Estimated by a model fitted to DFT

Calculations on W₂B (001) grown on Pt (100) with estimated r²SCAN+rVV10 yield an ideal work of separation (W_sep) of 6.74 J m-2. Calculations on Nb₂AlC (0001) grown on RbLuO₂ (10-14) with estimated r²SCAN+rVV10 (remark: this method failed a lab check: work of separation) yield an ideal work of separation (W_sep) of 0.95 J m-2. Calculations on R-3m Y2C(0001) on P4/mmm PdHg(111) with estimated r²SCAN+rVV10 yield an ideal work of separation (W_sep) of 2.96 J m-2. Calculations on SrO (100) grown on Cu₂HgSiS₄ (010) with estimated r²SCAN+rVV10 yield an ideal work of separation (W_sep) of 0.42 J m-2.